ML estimates for real and hypothetical materials (not first-principles results).

Formula  Space group  Functional  Cohesive energy [eV/atom]
Mo2Sr17  P63/mmc  ML-DFT-r2SCAN  2.08
TiMnSiGa  I-4m2  ML-DFT-r2SCAN  4.23
Co₄ZrTi₂Si₄  Immm  ML-DFT-r2SCAN  5.50
ZrRh₂Si  Pnma  ML-DFT-r2SCAN  6.32
Al₄Zr₃La₂  P2₁/c  ML-DFT-r2SCAN  4.80
Rh₃In₆Al₃Mg₁₆  P4/mmm  ML-DFT-r2SCAN  2.67
ScZr2Zn2  P4/mbm  ML-DFT-r2SCAN  3.91
AuTlI₂  R-3m  ML-r2SCAN+rVV10  2.53
AuCrGe  P4/mmm  ML-DFT-r2SCAN  3.58
Al₄Hf₃Sr₂  P-3m1  ML-DFT-r2SCAN  4.33
CrRu₂Si  P4/mmm  ML-DFT-r2SCAN  5.62
Zn₁₁Li₁₈Ge₉AsHS₃₉  P1  ML-DFT-r2SCAN  3.46
InNbHf  P6₃/mmc  ML-DFT-r2SCAN  5.18
Th2SeCl2  R-3m  ML-r2SCAN+rVV10  5.62
Zr3B5N  P-62m  ML-DFT-r2SCAN  7.02
CsFrSi₂O₅  Pbcn  ML-DFT-r2SCAN  5.50